Formula, Symmetry, Functional, Surface energy per unit area [J m-2]
Ni2N (100), I4/mcm, ML-r²SCAN, 1.30
Pb3W (111), Fm-3m, ML-r²SCAN+rVV10, 0.51